Values estimated by a neural network (not simulated directly).

When Hf5Si3 on H-terminated diamond(001) is calculated with ML-r2SCAN with HSE06 band edges (remark: this method failed a lab check), the Schottky barrier height for electrons is 4.8 eV.